Within ML-r²SCAN, Li2MgO2(110) (#73) (from the bulk band edges) is found to have a VBM depth below vacuum of 5.08 eV. C17H13BrN4O2S (#2) was studied in ML-r2SCAN, without spin-orbit coupling, over all directions, where its effective mass of electrons equals 8.0 m_0.